ML-DFT (r2SCAN) predicts that Zr₃AlSi₂Te₃ [P2₁/m] has a shear modulus of 48.9 GPa.

ML-r2SCAN+rVV10 predicts that melt-quenched amorphous Y₀.₆₁Zr₀.₂₃Se₀.₁₆ (remark: a learned potential made the glass) has a formation energy of -0.46 eV/atom.

ML-DFT (r2SCAN) predicts that a W₃SeTe₁₂O₄₈(11̄1) slab [P1̄] has a surface energy of 1.25 J/m2.

ML-r2SCAN+U gives TcMnDy₂O₆ [P2₁/c] an electron effective mass of 4.4 m_e.

ML-hybrid DFT (HSE06) gives a ZnBeCa₂Ba₂Sb₄(121) slab [Ibam] (from the bulk band edges) an ionization potential of 3.49 eV.

ML-hybrid DFT (HSE06) predicts that Cu₇InAl₆O₁₄ [P4̄] has an electronic permittivity of 3.79.

ML-r2SCAN+rVV10 with HSE06 band edges predicts that the Ta(110)/1L HfSe₂ junction (remark: this method failed a lab check) has an electron barrier of 0.30 eV.

ML-r2SCAN+rVV10 gives the Ta₂C(0001) (anti-CdI2 type)–Sc(0001) interface (remark: this method failed a lab check) a work of separation of 3.85 J/m².

ML-r2SCAN with HSE06 band edges predicts that Mn on the Cu site in Cu₂SiS₃ [Cc] (remark: further charges may be stable) has a transition level above valence band (+1/0) of 1.94 eV.

ML-r2SCAN+rVV10 gives the Nb(110)/1L BiOBr junction a unrelaxed work of separation of 0.72 J/m².

ML-r2SCAN with hybrid band edges predicts that a 4H-SiC channel with an a-Ba₀.₆Si₀.₄O₁.₄ dielectric (remark: a learned potential made the glass; this method failed a lab check) has an electron barrier of 1.11 eV.

ML-DFT (r2SCAN) predicts that Ga₂Bi₂BaO₇ [C2] has a hole mass of 5.1 m_e.

ML-r2SCAN with hybrid band edges predicts that an InP channel with an a-Pr₂O₃ dielectric (remark: a learned potential made the glass; this method failed a lab check; 4f levels left out) has an electron barrier of 2.25 eV.

ML-DFT (r2SCAN) predicts that a CoAs₂(332) slab [I4/mcm] has a work function of 4.84 eV.

ML-DFT (r2SCAN) gives a ZnMgSi(100) slab [F4̄3m] a surface energy of 0.97 J/m2.

ML-hybrid DFT (HSE06) gives CoBiF₆ [R3̄] an electronic permittivity of 2.90.

ML-DFT (r2SCAN) gives a dilute Pd solute in Hf [Im-3m] a heat of solution from its element of -0.71 eV.

ML-DFT (r2SCAN) gives a neutral Sc vacancy in Hf₅ScSi₄ [P4/m] (at the Sc-rich extreme) a formation energy of 3.28 eV.

ML-r2SCAN with HSE06 band edges predicts that Ge on B's site in Si2BAs [I212121] (in the growth that favours it most) (remark: further charges may be stable) has a formation energy with Fermi level in mid gap of 0.95 eV.

ML-DFT (r2SCAN) predicts that a ScLa₂Si₂(201) slab [P4/mbm] has a work function of 3.21 eV.

ML-r2SCAN+rVV10 predicts that a WSrN₂(101̄0) slab [P6₃/mmc] has a surface energy of 1.42 J/m2.

ML-r2SCAN+rVV10 gives melt-quenched amorphous Hf₀.₄₃La₀.₂₆Al₀.₁₈Zr₀.₁₃Ox (remark: a learned potential made the glass) a Young's modulus of 121 GPa.

ML-DFT (r2SCAN) predicts that a Ti₃Al₂Si₂Se₁₃(112̄0) slab [P312] has an ionization potential of 5.87 eV.

an ML model of a dielectric-dependent hybrid + spin-orbit coupling gives β-Al1.5In0.5O3/β-In0.5Ga1.5O3 on β-AlGaO3(−201) (remark: this method failed a lab check) an electron barrier from the first layer into the second of -1.18 eV.